These calculated values have been blurred a little, so none is exact

We ran approximate HSE06 on titanium replacing hafnium next to yttrium replacing hafnium (Ti_Hf–Y_Hf) in orthorhombic hafnium oxide HfO₂ (#29) and found that its binding energy (positive if they attract) (Ti_Hf(-2) + Y_Hf(-1) → Ti_Hf–Y_Hf(-3)) is -0.41 eV.
We ran approximate HSE06 on the silicon vacancy next to fluorine at an interstitial site (V_Si–Fᵢ) in 4H-CSi (#186) (remark: v_Si–F_i can rearrange into a lower defect; v_Si can rearrange into a lower defect) and found that its binding energy (positive if they attract) (v_Si(-2) + F_i(-1) → v_Si–F_i(-3)) is 1.64 eV.